Approximate values from a learned model

- ScPd7As2 (I4/mmm): ML-r2SCAN (remark: probably metallic, and in good metals electrons carry most of the heat) minimum lattice thermal conductivity 0.786 W/(m K)
- Hf2InSn (P21/m): ML-r2SCAN (remark: probably metallic, and in good metals electrons carry most of the heat) minimum lattice thermal conductivity 0.557 W/(m K)
- Pb₄O₂(SeO₄)(OH)₂ (P-1, no. 2): ML-r2SCAN+rVV10 minimum lattice thermal conductivity 0.466 W/(m K)
- LaGePO (Cmcm, no. 63): ML-r2SCAN (remark: probably metallic, and in good metals electrons carry most of the heat) minimum lattice thermal conductivity 0.772 W/(m K)
- CsRb3Sb4Te9S3 (P2): ML-r2SCAN+rVV10 minimum lattice thermal conductivity 0.253 W/(m K)
- Ru₂MnGe (Fm-3m, no. 225): ML-r2SCAN (remark: probably metallic, and in good metals electrons carry most of the heat) minimum lattice thermal conductivity 1.31 W/(m K)
- Bi₄CoSe₇ (C2/m, no. 12): ML-r2SCAN+rVV10 minimum lattice thermal conductivity 0.388 W/(m K)
- Ba4In3 (I4/mmm): ML-r2SCAN (remark: probably metallic, and in good metals electrons carry most of the heat) minimum lattice thermal conductivity 0.262 W/(m K)